Estimates for ideal, clean interfaces

With ML-r2SCAN+rVV10, we obtain for P4/mmm CoPt(001) on P6/mmm YSi2(11-20) a work of separation of 3.89 J/m².

Calculations on MgCu2(111) [Fd-3m]/antimony telluride (0001) [R-3m] with ML-r2SCAN+rVV10 (remark: this method failed a lab check: work of separation) yield a work of separation of 1.13 J/m².

Calculations on P63/mmc Hf2S(0001) on Pbcn V2C(111) with ML-r2SCAN+rVV10 yield a work of separation of 4.22 J/m².

Calculations on iridium(100) [Fm-3m]/Sr2In2O5(100) [Ima2] with ML-r2SCAN+rVV10 (remark: this method failed a lab check: work of separation) yield a work of separation of 2.61 J/m².

With ML-r2SCAN+rVV10, we obtain for I-42d ZnSnAs2(100) on I-42d AgAlS2(101) a work of separation of 0.7 J/m².

With ML-r2SCAN+rVV10, we obtain for FeNi3(110) [Pm-3m]/silica(100) [P41212] (remark: this method failed a lab check: work of separation) a work of separation of 2.59 J/m².

With ML-r2SCAN+rVV10, we obtain for I4/mmm Pa(110) on Pm-3m MgPd(110) a work of separation of 2.84 J/m².

With ML-r2SCAN+rVV10, we obtain for P63/mmc Li3P(10-10) on Pnma BaH2(100) a work of separation of 0.64 J/m².

With ML-r2SCAN+rVV10, we obtain for TbMg(100) [Pm-3m]/vanadium diboride (10-12) [P6/mmm] a work of separation of 3.6 J/m².

With ML-r2SCAN+rVV10, we obtain for cadmium(0001) bonded to cuprous oxide (111) (cuprite type) (remark: this method failed a lab check: a work of adhesion's change between two substrates) a work of separation of 1.23 J/m².

With ML-r2SCAN+rVV10, we obtain for MgAg(100) [Pm-3m]/Ba2HfS4(001) [I4/mmm] (remark: this method failed a lab check: work of separation) a work of separation of 0.8 J/m².

Calculations on SrSn(010) [Cmcm]/CaNb2O4(010) [Pbcm] with ML-r2SCAN+rVV10 (remark: this method failed a lab check: work of separation) yield a work of separation of 0.82 J/m².

With ML-r2SCAN+rVV10, we obtain for NbAu2(11-20) [P6/mmm]/Cu3Al(021) [Pmmn] a work of separation of 3.36 J/m².

With ML-r2SCAN+rVV10, we obtain for nickel subsulfide (10-11) [R32]/lutetium(10-10) [P63/mmc] a work of separation of 3.29 J/m².

Calculations on P6222 NbGe2(10-10) on P-3m1 SnSe2(0001) with ML-r2SCAN+rVV10 (remark: this method failed a lab check: work of separation) yield a work of separation of 1.4 J/m².

With ML-r2SCAN+rVV10, we obtain for Co2AlSi2(0001) [P-3m1]/Ca3SiO(110) [Pnma] (remark: this method failed a lab check: work of separation) a work of separation of 1.95 J/m².

Calculations on TmAu(111) [Pm-3m]/FeAl3Si2(001) [Pbcn] with ML-r2SCAN+rVV10 yield a work of separation of 2.96 J/m².

With ML-r2SCAN+rVV10, we obtain for Fm-3m TbAs(100) on Fm-3m ZrN(100) a work of separation of 1.32 J/m².

With ML-r2SCAN+rVV10, we obtain for scandium monogermanide (010) [Cmcm]/lanthanum(110) [Fm-3m] a work of separation of 1.79 J/m².

With ML-r2SCAN+rVV10, we obtain for Im-3m K(100) on Im-3m Cs(100) a work of separation of 0.17 J/m².

Calculations on nickel(111) [Fm-3m]/potassium lanthanum sulfide (10-11) [R-3m] with ML-r2SCAN+rVV10 (remark: this method failed a lab check: work of separation) yield a work of separation of 1.39 J/m².

With ML-r2SCAN+rVV10, we obtain for dicobalt boride (110) [I4/mcm]/bismuth iridate (111) [Fd-3m] a work of separation of 3.12 J/m².

Calculations on zinc sulfide (111)B [F-43m]/CaCd2As2(0001) [P-3m1] with ML-r2SCAN+rVV10 yield a work of separation of 0.74 J/m².

Calculations on zirconium(0001) bonded to tungsten dioxide (100) (tugarinovite type) with ML-r2SCAN+rVV10 (remark: this method has passed no lab check, and failed one on pairs that react) yield a work of separation of 3.4 J/m².